A fitted model's guesses for known or invented materials (not first-principles results).

Cu₃VS₄ (space group P4̄3m), silicon dopant on a vanadium site | ML-r²SCAN with HSE06 band edges (remark: further charges may be stable) | transition level above valence band (0/-1): 0.54 eV
NiInCr₄S₈ (space group F4̄3m), sulfur-on-nickel antisite defect | ML-r²SCAN+rVV10 with HSE06 band edges (remark: further charges may be stable) | transition level above valence band (0/-1): 1.18 eV
Ca₃Cu₂Cd₂As₄ (space group P3̄m1), iron dopant on a calcium site | ML-HSE (remark: further charges may be stable) | transition level above valence band (0/-1): 0.45 eV
NaVTeO₆ (space group P3̄1c), tellurium vacancy defect | ML-HSE (remark: further charges may be stable) | transition level above valence band (0/-1): 2.11 eV
hexagonal elpasolite Cs₂NaGaF₆, fluorine vacancy defect | ML-DD-RSH-CAM (remark: further charges may be stable) | transition level above valence band (0/-1): 9.34 eV
Bi2SiO5 (space group Cmc21), N on O's site | ML-HSE (remark: further charges may be stable) | transition level above valence band (0/-1): 1.35 eV
AgCd₂AlS₄ (space group Pmn2₁), cadmium-on-aluminum antisite defect | ML-r²SCAN with HSE06 band edges (remark: further charges may be stable) | transition level above valence band (0/-1): 0.61 eV
Sr₃P₄ (space group Fdd2), germanium dopant on a phosphorus site | ML-HSE (remark: further charges may be stable) | transition level above valence band (0/-1): 0.79 eV
Zn₂Sn₂As₃P (space group Pc), phosphorus self-interstitial | ML-r²SCAN with HSE06 band edges (remark: further charges may be stable) | transition level above valence band (0/-1): 0.78 eV
MgBeSe2 (space group I-42d), interstitial Se | ML-HSE (remark: further charges may be stable) | transition level above valence band (0/-1): 2.76 eV
Li₈Sb₂Te (space group Immm), carbon dopant on an antimony site | ML-HSE (remark: further charges may be stable) | transition level above valence band (0/-1): 0.43 eV
calcium indium sulfide (space group Cccm), lithium dopant on a calcium site | ML-DD-RSH-CAM (remark: further charges may be stable) | transition level above valence band (0/-1): 0.59 eV
CaGaPS (space group R3m), C on P's site | ML-HSE (remark: further charges may be stable) | transition level above valence band (0/-1): 0.22 eV
Sr2YSbO6 (space group P21/c), Hf on O's site | ML-HSE (remark: further charges may be stable) | transition level above valence band (0/-1): 4.52 eV
BeGeAsP (space group Cc), arsenic vacancy defect | ML-r²SCAN with HSE06 band edges (remark: further charges may be stable) | transition level above valence band (0/-1): 0.84 eV
Ca₂TiO₄ (space group Pnma), lithium dopant on a calcium site | ML-DD-RSH-CAM (remark: further charges may be stable) | transition level above valence band (0/-1): 2.43 eV
BiNb₂O₇ (space group P2₁/c), bismuth-on-niobium antisite defect | ML-r²SCAN with HSE06 band edges (remark: further charges may be stable) | transition level above valence band (0/-1): 1.29 eV
Ag₂Al₂SeS₃ (space group C2), magnesium dopant on an aluminum site | ML-r²SCAN with HSE06 band edges (remark: further charges may be stable) | transition level above valence band (0/-1): 0.37 eV
Na₃BN₂ (space group P2₁/c), carbon dopant on a nitrogen site | ML-r²SCAN with HSE06 band edges (remark: further charges may be stable) | transition level above valence band (0/-1): 1.93 eV
Ga4SiO8 (space group C2/m), Cl on O's site | ML-HSE (remark: further charges may be stable) | transition level above valence band (0/-1): 4.09 eV
monocalcium ferrite (space group C2/c), oxygen self-interstitial | ML-HSE (remark: further charges may be stable) | transition level above valence band (0/-1): 2.15 eV
Ca₂(Se₂O₅)(SeO₃) (space group P1̄), fluorine dopant on an oxygen site | ML-r²SCAN with HSE06 band edges (remark: further charges may be stable) | transition level above valence band (0/-1): 2.83 eV
Ca2BiF (space group P21/c), Sn on Bi's site | ML-r²SCAN+rVV10 with HSE06 band edges (remark: further charges may be stable) | transition level above valence band (0/-1): 0.48 eV
Nb₂PS₁₀ (space group P2₁2₁2), chlorine dopant on a sulfur site | ML-HSE (remark: further charges may be stable) | transition level above valence band (0/-1): 0.90 eV